Estimated by a model fitted to DFT

{"compound": "bixbyite In2O3", "system": "extra, interstitial Cu atom beside W replacing an In atom", "method": "ML-estimated HSE06", "remark": "shallow levels aren't counted", "transition level below conduction band (+4/+3) [eV]": 0.51}
{"compound": "β-Si3N4", "system": "Ca_Si-O_N complex", "method": "estimated HSE06", "neutral-state association energy [eV]": 5.15}
{"compound": "BN", "space_group": "P63/mmc", "system": "interstitial Re diffusion, hexagonal, charge +2", "method": "estimated r2SCAN", "migration barrier [eV]": 0.77}
{"compound": "β-Ga2O3", "system": "Mo_i with charge 0", "method": "ML-predicted HSE06", "kinetic barrier to long-range diffusion [eV]": 1.01}
{"compound": "θ-Al2O3", "system": "Cl_i-H_i complex", "method": "ML-predicted HSE06", "complex binding energy, Cl_i(+1) + H_i(+1) → Cl_i–H_i(+2) [eV]": -0.11}
{"compound": "zinc-blende CdTe", "system": "substitutional Ta on the Cd sublattice diffusing with a Cd vacancy, q = -2", "method": "ML-predicted HSE06", "hopping barrier for long-range diffusion [eV]": 1.41}
{"compound": "SiC", "system": "0 state of Mn_i, 3C", "method": "surrogate r2SCAN", "kinetic barrier to long-range diffusion [eV]": 2.44}
{"compound": "diamond cubic Si", "space_group": "Fd-3m", "system": "Mn_i-O_i pair", "method": "ML-predicted HSE06", "fixed-charge binding energy (q = +2) [eV]": 0.62}
{"compound": "polar orthorhombic HfO2", "system": "Lu occupying one Hf site adjacent to Lu occupying one Hf site", "method": "ML-predicted HSE06", "remark": "shallow levels aren't counted", "thermodynamic +1/0 level above the valence band [eV]": 0.47}
{"compound": "AlN", "space_group": "P63mc", "system": "Ba migration by the vacancy mechanism, wurtzite, on Al's site, paired with a vacancy of Al, charge -4", "method": "ML-estimated HSE06", "migration barrier [eV]": 3.1}
{"compound": "zinc-blende AlAs", "system": "Ba_Al-Be_i pair", "method": "ML-HSE06", "binding energy at E_F = the conduction band's bottom [eV]": 0.34}
{"compound": "diamond-cubic Ge", "space_group": "Fd-3m", "system": "Al_Ge substitution next to substitutional In on the Ge sublattice", "method": "estimated HSE06", "remark": "shallow levels aren't counted", "transition level for 0/-1 relative to the VBM [eV]": 0.15}
{"compound": "sinoite (Si2N2O)", "system": "complex of substitutional Be on the Si sublattice and a vacancy on the N site", "method": "ML-HSE06", "binding energy (attraction positive) for Be_Si(+1) + v_N(+1) → Be_Si–v_N(+2) [eV]": 3.19}
{"compound": "SnO2", "space_group": "P42/mnm", "system": "Y hopping via vacancies, rutile, on Sn's site, paired with a vacancy of Sn, charge -5", "method": "surrogate HSE06", "diffusion barrier [eV]": 2.65}
{"compound": "cubic Y2O3", "space_group": "Ia-3", "system": "F on the O sublattice with Mg occupying one Y site as its nearest neighbour", "method": "surrogate HSE06", "reaction energy gain for F_O(-1) + Mg_Y(-1) → F_O–Mg_Y(-2) [eV]": -0.07}
{"compound": "Sc2O3", "space_group": "Ia-3", "system": "interstitial Cu diffusion, bixbyite, charge +1", "method": "surrogate HSE06", "hopping barrier for long-range diffusion [eV]": 1.07}